Calculated results with some random noise added

HfZrO4, interstitial Mn in charge state 0, ordered ferroelectric, unpaired electrons: 1
functional: approximate r2SCAN
remark: If the spin changes on the way, to 3 unpaired electrons, the barrier in r2SCAN could be as low as 1.76 eV; If the spin changes on the way, to 3 unpaired electrons, the barrier in HSE06 could be as low as 1.50 eV
migration energy (along [1 0 0]): 2.53 eV

α-Al2O3, substitutional Zr on the Al sublattice beside Zr on the Al site
functional: approximate HSE06
binding energy (positive if they attract) (Zr_Al(-1) + Zr_Al(-1) → Zr_Al–Zr_Al(-2)): 1.98 eV

ZrSiO4 (I41/amd), Hf atom at an interstitial site carrying total charge +4, zircon-type
functional: approximate HSE06
migration energy (along [0 0 1]): 1.31 eV

tetragonal SrTiO3, substitutional La on the Sr sublattice next to a vacant O site
functional: approximate HSE06
remark: sensitive to the host's soft mode; the perfect host can distort, which the reference lacks
stabilization energy of the pair in La_Sr(+1) + v_O(+2) → La_Sr–v_O(+3): -0.14 eV

monoclinic HfO2 (P21/c), substitutional Y on the Hf sublattice next to Y replacing a Hf atom
functional: approximate HSE06
ε(-1/-2) − E_V: 0.69 eV

wurtzite GaN, Mn on the Ga sublattice as a nearest neighbour of C on the Ga sublattice
functional: approximate HSE06
complex binding energy, C_Ga(+1) + Mn_Ga(-1) → C_Ga–Mn_Ga(0): 0.62 eV

alpha-SnO (P4/nmm), first-neighbour pair formed by a vacancy on the Sn sublattice and In substituting for Sn
functional: approximate HSE06
reaction energy gain for In_Sn(-1) + v_Sn(-2) + 2 h⁺ → In_Sn–v_Sn(-1): 0.55 eV

ZrO2, Al in interstitial configuration carrying total charge +3, monoclinic
functional: approximate r2SCAN
migration barrier (within the (1 0 0) plane): 2.36 eV

diamond cubic Si, nearest-neighbor pair of antimony replacing a silicon atom and platinum at a silicon site
functional: approximate HSE06
neutral binding energy: 0.82 eV

wurtzite AlN, complex of one Ca atom in place of a host Al atom and a single Mg atom replacing Al at nearest-neighbour separation
functional: approximate HSE06
complex binding energy for total charge +1: 0.76 eV

cubic Y2O3 (Ia-3), Al in place of one Y atom next to Si at an Y site
functional: approximate HSE06
ε(+1/-1) above the valence band maximum: 4.93 eV

La2O3, Si in interstitial configuration carrying total charge +4, hexagonal
functional: approximate r2SCAN
remark: The lowest form's or the saddle's largest moves, in the smaller cell and then in HSE06, add up to over 0.8 Å, so HSE06's value is less sure
migration barrier (within the (0 0 1) plane): 1.98 eV

β-Ga2O3, Al_Ga-V_O pair
functional: approximate HSE06
remark: Al_Ga–v_O(+2) has rearranged away from the named sites
thermodynamic +2/0 level above the valence band: 3.15 eV

quartz (SiO2) (P3221), V_O-H_i pair
functional: approximate HSE06
binding energy (positive if they attract) (v_O(0) + H_i(+1) → v_O–H_i(+1)): 0.56 eV

molybdenite (MoS2) (P63/mmc), nearest-neighbour pair of H at an interstitial site and substitutional Ta on the Mo site
functional: approximate HSE06
binding energy for Ta_Mo(-1) + H_i(+1) → Ta_Mo–H_i(0): 0.82 eV

WSe2 (P63/mmc), +1 state of the Ga interstitial, bulk 2H
functional: approximate r2SCAN
remark: r2SCAN's barrier changed by -0.13 eV from the smaller supercell to the larger, so it may not be converged in the cell's size
activation energy for migration (within the (0 0 1) plane): 0.93 eV

MgO (Fm-3m), V_Mg defect as a nearest neighbour of B substituting for Mg
functional: approximate HSE06
pair binding energy at total charge +1: 0.99 eV

rutile SnO2, In on the Sn sublattice directly beside the Al_Sn substitutional defect
functional: approximate HSE06
remark: Al_Sn–In_Sn(+2) can rearrange into a lower defect; the host may rearrange around Al_Sn–In_Sn(+2); the host may rearrange around Al_Sn–In_Sn(+1)
ε(+2/+1) above the valence band maximum: 0.11 eV

zinc-blende ZnS, H_i defect in the first coordination shell of an empty S lattice site
functional: approximate HSE06
stabilization energy of the pair in v_S(0) + H_i(-1) → v_S–H_i(-1): 1.64 eV

wurtzite ZnO, S_O substitution beside copper in place of one zinc atom
functional: approximate HSE06
remark: Cu_Zn–S_O can rearrange into a lower defect
binding energy (positive if they attract) (between neutral defects): -0.1 eV

zinc-blende InP, interstitial Sn atom [+2]
functional: approximate r2SCAN
migration barrier (in all three dimensions): 1.29 eV

zinc-blende CdTe, V_Cd-V_Cd complex
functional: approximate HSE06
remark: v_Cd–v_Cd can rearrange into a lower defect
E(-2/-3) − E_VBM: 1.44 eV

bulk hexagonal BN, B_N-Si_B pair
functional: approximate HSE06
remark: B_N–Si_B(-3) may not be converged
energy released by the reaction B_N(-2) + Si_B(-1) → B_N–Si_B(-3): 0.11 eV

rutile GeO2 (P42/mnm), Si_Ge-H_i pair
functional: approximate HSE06
binding energy, neutral complex from neutral partners: -0.4 eV

zinc-blende SiGe, Ga replacing a Si atom next to a Ga_Si substitution, an ordered alloy
functional: approximate HSE06
pair binding energy (Ga_Si(-1) + Ga_Si(-1) → Ga_Si–Ga_Si(-2)): -0.31 eV

SiC (F-43m), interstitial Mo diffusion, 3C, charge 0
functional: approximate r2SCAN
migration energy (in all three dimensions): 2.18 eV

InGaZnO4 (P2/m), O_i interstitial, an ordered alloy
functional: approximate HSE06
0/-2 thermodynamic level (from VBM): 2.22 eV

CuAu-type InGaAs2, Zn_Ga substitutional defect paired with the As monovacancy at nearest-neighbour distance, an ordered alloy
functional: approximate HSE06
binding energy (Fermi level at the valence band's top): 0.78 eV

bixbyite In2O3, complex of N replacing an O atom and Si substituting for In
functional: approximate HSE06
neutral-state association energy: 1.48 eV

β-Si3N4 (P63/m), C on Si's site next to Hf on Si's site
functional: approximate HSE06
binding energy of the complex formed via C_Si(-1) + Hf_Si(0) → C_Si–Hf_Si(-1): 1.57 eV

YOF (R-3m), Pd migration by the interstitial mechanism, rhombohedral, charge +2
functional: approximate r2SCAN
remark: In r2SCAN the search met a form with two or more host atoms on other elements' sites, 2.6 eV under the path's top; The r2SCAN search in 96 sites also met a path whose top is at only about 2.2 eV
migration enthalpy (within the (0 0 1) plane): 2.77 eV

diamond, Al replacing a C atom beside an Al_C substitution
functional: approximate HSE06
fixed-charge binding energy for Al_C(-1) + Al_C(-1) → Al_C–Al_C(-2): -4.12 eV